# Approximate values from a learned model for possibly hypothetical materials

Hf4MnRu3 (203) (space group P4/mmm, #123)
functional: ML-DFT (r2SCAN)
specific surface energy: 2.59 J m-2

beta-LiGaO2
functional: ML-hybrid DFT (HSE06)
ε_∞: 3.00